Estimated by a model fitted to DFT

formula, symmetry, case, functional, remark, result
θ-alumina, C2/m, Sn–Ca complex (Sn_Al–Ca_Al), ML-HSE06 hybrid DFT, shallow levels aren't counted, double donor level (2+/+) above E_v 0.06 eV
anatase titanium dioxide, I4_1/amd, Li–C complex (Li_i–C_O), ML-estimated HSE06 hybrid DFT, -, "binding energy (C_O[2-] + Li_i[+] ⇌ (C_O–Li_i)[-], > 0 is attractive) 0.32 eV"